{"compound": "Fm-3m Pb(100) on P-4m2 HgCdTe2(001) [zincblende (100)]", "method": "ML-r2SCAN+rVV10 with HSE06 band edges", "remark": "this method failed a lab check", "electron Schottky barrier [eV]": -0.22}
{"compound": "monoclinic La4Ge5Ti2", "space_group": "P2/m", "method": "ML-r²SCAN", "bulk modulus B [GPa]": 74}